# A fitted model's guesses for materials that may not exist (not simulated directly)

- Cu3Au(111) on Al2SiO5(001) (andalusite structure): ML-r2SCAN+rVV10 (remark: this method failed a lab check) metal–substrate work of adhesion W<sub>a</sub> (not exceeding 2σ_metal) 0.8 J/m^2